{"compound": "tetragonal Zr2NiPdSb2 (zirconium nickel palladium antimonide)", "space_group": "I-42d, No. 122", "method": "ML-r²SCAN", "remark": "without LO-TO splitting", "maximum zone-center phonon frequency (no LO-TO splitting) [cm^-1]": 220}
{"compound": "CaMnOS", "space_group": "Pnma", "method": "ML-r²SCAN", "hole effective mass mp* [m0]": 5.4}
{"compound": "orthorhombic HgTlSbS3 (100)", "space_group": "Cmc21, No. 36", "method": "ML-r2SCAN+rVV10", "valence band maximum below the vacuum level [eV]": 5.36}
{"compound": "amorphous HfO2–Ga3Co interface, interfacial oxygen 4.5 nm⁻²", "method": "ML-r²SCAN", "remark": "a learned potential made the glass; this method failed a lab check", "effective workfunction Φ_eff [eV]": 4.39}
{"compound": "BaSe", "space_group": "P63mc", "system": "As on Se's site", "method": "an ML model of the study of a defect (r2SCAN, against HSE06's band edges)", "remark": "further charges may be stable", "defect formation energy E_f (EF at midgap, most favorable chemical potentials) [eV]": 0.97}
{"compound": "cubic V12Co2GaSi (vanadium cobalt gallium silicide)", "space_group": "Fm-3, No. 202", "method": "ML-r²SCAN", "bulk elastic modulus [GPa]": 204}
{"compound": "Ca2AgGe2", "space_group": "P4/mbm", "system": "(100) surface", "method": "ML-r²SCAN", "surface energy σ [J m-2]": 0.88}
{"compound": "Sb33Se30Si20Te17 glass", "method": "ML-HSE06", "remark": "a learned potential made the glass", "predicted band gap excluding tail states [eV]": 1.66}
{"compound": "rhombohedral Th5N6H2", "space_group": "R-3m, No. 166", "method": "ML-r2SCAN and HSE06", "optical dielectric constant": 6.82}
{"compound": "In2O3-SiO2-Ta2O5-Al2O3 glass (23 mol% SiO2, 8 mol% Ta2O5 and 2.7 mol% Al2O3, balance In2O3)", "method": "ML-r2SCAN+rVV10", "remark": "a learned potential made the glass", "tensile modulus [GPa]": 102}
{"compound": "monoclinic Hf2SiS2", "space_group": "P21/c, No. 14", "method": "ML-r2SCAN+rVV10", "modulus of rigidity [GPa]": 64}
{"compound": "La2MgO2Te2", "space_group": "C2/c", "method": "ML-DD-r2SCANH with spin-orbit coupling", "predicted energy gap [eV]": 2.92}
{"compound": "TiPt8/GaN(10-10)", "method": "ML-r²SCAN", "interfacial energy [J m-2]": 1.14}
{"compound": "monoclinic Ba2YPuO6 (barium yttrium plutonium oxide)", "space_group": "C2/m, No. 12", "method": "ML-HSE06", "optical dielectric constant": 4.14}
{"compound": "orthorhombic Al2Si (aluminum silicide)", "space_group": "Fddd, No. 70", "system": "(133) face", "method": "ML-r²SCAN", "vacuum work function [eV]": 4.18}
{"compound": "Al2O3-HfO2-SnO2 glass (35.1 mol% Al2O3 and 25.7 mol% SnO2, balance HfO2)", "method": "ML-r2SCAN+rVV10", "remark": "a learned potential made the glass", "density [g cm⁻³]": 6.08}
{"compound": "Si2ON2", "space_group": "Cmc21", "system": "P on Si's site", "method": "an ML model of the study of a defect (r2SCAN, against HSE06's band edges, with one trapped carrier's self-interaction removed)", "remark": "further charges may be stable", "defect formation energy E_f (EF at midgap, most favorable chemical potentials) [eV]": 1.33}
{"compound": "Tl(0001) on In2O3(110) (bixbyite structure)", "method": "ML-r2SCAN+rVV10 with HSE06 band edges", "Schottky barrier Φn [eV]": -0.12}
{"compound": "amorphous Al2O3–crystalline OsRh interface", "method": "ML-r²SCAN", "remark": "a learned potential made the glass", "work of separation with slabs frozen at the interface geometry [J m-2]": 1.32}
{"compound": "Zr4ClSi2", "space_group": "P63/mmc", "system": "(10-13) surface", "method": "ML-r²SCAN", "vacuum work function [eV]": 3.58}
{"compound": "monoclinic LuY3O6 (lutetium yttrium oxide)", "space_group": "C2, No. 5", "system": "N_O defect", "method": "ML-r2SCAN with HSE06 band edges", "remark": "further charges may be stable", "(0/1−) CTL above the VBM [eV]": 2.41}
{"compound": "CdTe(110) covered by LaBi(100)", "method": "ML-r2SCAN+rVV10", "remark": "this method failed a lab check", "interface separation energy [J m-2]": 0.57}
{"compound": "Te86Ga8Sn6 glass", "method": "ML-r2SCAN+rVV10", "remark": "a learned potential made the glass", "density [g cm⁻³]": 5.72}
{"compound": "Y4Te7", "space_group": "C2/m", "system": "(100) surface", "method": "ML-r2SCAN+rVV10", "valence band maximum below the vacuum level [eV]": 5.23}